These calculated values have been blurred a little, so none is exact

monoclinic HfO2 in P21/c, Ti on Hf's site next to interstitial O by approximate HSE06 hybrid DFT => complex binding energy (energy cost of separating the pair) for (Ti_Hf–Oᵢ)′′′′ formed from Ti_Hf′′ + Oᵢ′′ -0.13 eV
ordered Hf₀.₅Zr₀.₅O₂ in No. 7, Ta incorporated on the Hf sublattice next to F incorporated on the O sublattice, compositionally ordered alloy by approximate HSE06 hybrid DFT => trap level Et − Ev (2-/1+) 4.79 eV
monoclinic ZrO2 in P21/c, Hf on Zr's site next to a vacancy of O by approximate HSE06 hybrid DFT => complex binding energy (energy cost of separating the pair) for (Hf_Zr–V_O)•• formed from Hf_Zr× + V_O•• -0.19 eV
4H-silicon carbide, Be incorporated on the Si sublattice next to B incorporated on the C sublattice by approximate HSE06 hybrid DFT (remark: B_C–Be_Si(+3) can rearrange into a lower defect; B_C–Be_Si can rearrange into a lower defect) => complex binding energy (energy cost of separating the pair) for (B_C–Be_Si)••• formed from B_C• + Be_Si× + 2 h⁺ 2.77 eV
θ-Al2O3 in C2/m, vacancy of O next to interstitial H by approximate HSE06 hybrid DFT => complex binding energy (energy cost of separating the pair) for neutral defects 2.03 eV
w-aluminum nitride, Hf incorporated on the Al sublattice next to B incorporated on the Al sublattice by approximate HSE06 hybrid DFT => complex binding energy (energy cost of separating the pair) for (B_Al–Hf_Al)• formed from B_Al× + Hf_Al• -0.02 eV
β-gallium(III) oxide in No. 12, Si incorporated on the Ga sublattice next to Ca incorporated on the Ga sublattice by approximate HSE06 hybrid DFT => complex binding energy (energy cost of separating the pair) for Fermi level in the middle of the gap 0.82 eV